According to ML-r2SCAN with HSE06's shift, a-Al₀.₇₅Mg₀.₁₉Si₀.₀₆O₁.₄₃₅ (remark: a learned potential made the glass; this method failed a lab check) has an estimated Eg (Tauc) of 5.35 eV.